Co2TiSe4 (Fd-3m), at 300 K by ML-r2SCAN → isotopically pure lattice thermal conductivity 7 W/(m K)
Rb2As2P (P3_1, #144) by ML-r2SCAN+rVV10 → mean lattice thermal conductivity with one isotope of each element at 300 K by the Boltzmann equation in r2SCAN 0.5 W/(m K)
AlB3C3 (P21/c), at 300 K by ML-r2SCAN → isotopically pure lattice thermal conductivity 44 W/(m K)
Ra3P6O6N8 (P-3, #147), for T = 300 K by ML-r2SCAN → isotopically pure lattice thermal conductivity 4 W/(m K)
silver cerium selenide AgCeSe2 (R-3m, #166), for T = 300 K by ML-r2SCAN+rVV10 → isotopically pure lattice thermal conductivity 0.9 W/(m K)
lanthanum gadolinium indium oxide La7GdIn8O24 (I4mm, #107) by ML-r2SCAN → mean lattice thermal conductivity with one isotope of each element at 300 K by the Boltzmann equation in r2SCAN 2.7 W/(m K)
Cd4TeS3 (P-43m), temperature: 300 by ML-r2SCAN+rVV10 → mean lattice thermal conductivity with one isotope of each element at 300 K by the Boltzmann equation in r2SCAN 5 W/(m K)
cesium palladium fluoride Cs2PdF6 (Fm-3m, #225), for T = 300 K by ML-r2SCAN+rVV10 → isotopically pure lattice thermal conductivity 1.0 W/(m K)
Th2SnGeSe8 (P-3m1), at 300 K by ML-r2SCAN+rVV10 → isotopically pure lattice thermal conductivity 1.7 W/(m K)
Li4Ca2HfZrF16 (I-4), at 300 K by ML-r2SCAN → isotopically pure lattice thermal conductivity 2.5 W/(m K)
praseodymium yttrium sulfide PrY3S6 (P2_1/m, #11), for T = 300 K by ML-r2SCAN → isotopically pure lattice thermal conductivity 4 W/(m K)
CsFeAsSe4 (P21/c), at 300 K by ML-r2SCAN → isotopically pure lattice thermal conductivity 0.4 W/(m K)
lutetium sodium oxide Lu3NaO7 (Cmcm, #63) by ML-r2SCAN → mean lattice thermal conductivity with one isotope of each element at 300 K by the Boltzmann equation in r2SCAN 4 W/(m K)
ytterbium yttrium oxide Yb3YO6 (Ibca, #73) by ML-r2SCAN → mean lattice thermal conductivity with one isotope of each element at 300 K by the Boltzmann equation in r2SCAN 9 W/(m K)
Na3LiZr2O6 (C2/m), at 300 K by ML-r2SCAN+U → isotopically pure lattice thermal conductivity 3.2 W/(m K)
Ga4CdAs4Se (R3m, #160), temperature: 300 by ML-r2SCAN → mean lattice thermal conductivity with one isotope of each element at 300 K by the Boltzmann equation in r2SCAN 12 W/(m K)